- P-62m TaN(10-11) on P42/mnm SiO2(110): ML-r2SCAN+rVV10 with HSE06 band edges (remark: this method failed a lab check) electron Schottky barrier 3.01 eV
- Bi(01-12) [R-3m] on top of IrP3(100) [Im-3]: ML-r2SCAN+rVV10 with HSE06 band edges (remark: this method failed a lab check) electron Schottky barrier 1.06 eV